At the ML-DFT-r2SCAN level, a Sr3Au2Zn(210) slab (space group Pnma) shows a work function of 2.7 eV.
According to ML-DFT-r2SCAN, a Cs3NaCu2Te2S(010) slab (space group Cmcm) has an ionization energy of 3.2 eV.